ML-HSE06 + spin-orbit coupling gives Al0.625Ga0.375As/In0.4375Al0.5625Sb0.4375P0.5625 on GaAs(001) (remark: this method failed a lab check) a hole barrier from the first layer into the second of -0.55 eV. ML-HSE06 + spin-orbit coupling gives the interface of In0.6875Ga0.3125As0.75Sb0.25 with AlSb0.5As0.5 on a (001) In0.125Ga0.875Sb substrate (remark: this method failed a lab check) a hole barrier from the first layer into the second of 0.22 eV. ML-HSE06 + spin-orbit coupling gives the interface of InAs with GaAs on a (001) GaAs substrate (remark: this method failed a lab check) a hole barrier from the first layer into the second of 0.36 eV. ML-HSE06 + spin-orbit coupling predicts that the interface of MgSe0.0625S0.9375 with Al0.125In0.875P on a (001) InP substrate (remark: this method failed a lab check) has a hole barrier from the first layer into the second of -1.67 eV. ML-HSE06 + spin-orbit coupling predicts that Al0.4375Ga0.5625As/ZnSe on GaAs(001) (remark: this method failed a lab check) has a hole barrier from the first layer into the second of 0.72 eV. ML-HSE06 + spin-orbit coupling gives the interface of Al0.375Ga0.625As0.25Sb0.75 with Ga0.9375Al0.0625Sb on a (001) InAs substrate (remark: this method failed a lab check) a hole barrier from the first layer into the second of -0.22 eV. ML-HSE06 + spin-orbit coupling gives the interface of Ge0.1875Si0.8125 with Si on a (110) Ge substrate (remark: this method failed a lab check) a hole barrier from the first layer into the second of 0.10 eV. ML-HSE06 + spin-orbit coupling predicts that the interface of ZnS0.375Se0.3125Te0.3125 with Zn0.8125Cd0.1875S0.75Se0.25 on a (001) GaAs substrate (remark: this method failed a lab check) has a hole barrier from the first layer into the second of 0.76 eV. ML-HSE06 + spin-orbit coupling predicts that the interface of In0.9375Al0.0625As0.875Sb0.125 with Al0.75Ga0.25As0.0625Sb0.9375 on a (001) GaSb substrate (remark: this method failed a lab check) has a hole barrier from the first layer into the second of -0.16 eV. ML-HSE06 + spin-orbit coupling gives the interface of In0.625Al0.3125Ga0.0625As with In0.125Al0.875As0.375Sb0.625 on a (001) InAs substrate (remark: this method failed a lab check) a hole barrier from the first layer into the second of -0.15 eV. ML-HSE06 + spin-orbit coupling gives the interface of ZnTe0.1875S0.8125 with Mg0.875Zn0.125S on a (110) GaAs substrate (remark: this method failed a lab check) a hole barrier from the first layer into the second of 1.57 eV. ML-HSE06 + spin-orbit coupling gives the interface of Ga0.625In0.375As with GaAs on a (110) Ge substrate (remark: this method failed a lab check) a hole barrier from the first layer into the second of 0.20 eV.